Estimated by a model fitted to DFT

We ran surrogate r2SCAN+rVV10 on tetragonal Nb₄O₅ (100) on cubic TiRu (100) and found that its work of separation is 4.04 J/m².

We ran surrogate r2SCAN+rVV10 on I4/m Nb5Te4(110) on Fm-3m TiN(100) and found that its work of separation is 0.76 J/m².

When cubic BaSnO₃ (110) on tetragonal AuI (001) is calculated with surrogate r2SCAN+rVV10, the work of separation is 0.36 J/m².

We ran surrogate r2SCAN+rVV10 on MgCu2-type HfMo₂ (111) on tetragonal Sn (101) and found that its work of separation is 3.67 J/m².

We ran surrogate r2SCAN+rVV10 on cubic ScNiSb (110) on chalcopyrite CuAlTe₂ (110) and found that its work of separation is 1.74 J/m².

When Pm-3m MgPd(100) on R-3 BaSnF6(10-10) is calculated with surrogate r2SCAN+rVV10 (remark: this method failed a lab check: work of separation), the work of separation is 1.57 J/m².

When P21/c Co2Al9(001) on Fdd2 Y3Ge5(001) is calculated with surrogate r2SCAN+rVV10, the work of separation is 2.27 J/m².

We ran surrogate r2SCAN+rVV10 on Pm-3m TiIr3(111) on P6/mmm SrPd5(0001) and found that its work of separation is 4.35 J/m².

We ran surrogate r2SCAN+rVV10 on orthorhombic HfSi (110) on monoclinic La₂Si₂O₇ (011) (remark: this method failed a lab check: work of separation) and found that its work of separation is 1.17 J/m².

When cubic YZn (111) on tetragonal Ba₂ZrO₄ (001) is calculated with surrogate r2SCAN+rVV10 (remark: this method failed a lab check: work of separation), the work of separation is 1.55 J/m².

When P42/mnm RuO2(100) on I4/mcm Ta2Ni(110) is calculated with surrogate r2SCAN+rVV10, the work of separation is 5.52 J/m².

We ran surrogate r2SCAN+rVV10 on cubic FeNi₃ (111) on MAX-phase V₂GaC (0001) and found that its work of separation is 5.51 J/m².